Surrogate-model predictions

With ML-estimated r²SCAN+rVV10, we obtain for P6₃/mmc Ti₃Al(0001)/Cmcm Sr₂Ta₂O₇(010) (remark: this method failed a lab check: work of separation) a work of separation W_sep of 1.87 J m⁻².